Estimates, from a fitted model

# ML-estimated thermal conductivity [W/(m K)]; ML-estimated volume per atom [Å³]
Ir0.6Sn0.4O2 33 11.20
ordered Sn0.125Si0.875 21 21.4
Tb0.12Sm2.88Ga5O12 5.6 12.02
Si0.15Ge0.85 14 22.2
CuBiSe0.94S0.06O 0.9 17.38
GdCu3Ca4O10 2.3 12.52
AlGaK2O4 3.5 14.75
RbCl0.95I0.05 2.1 36.7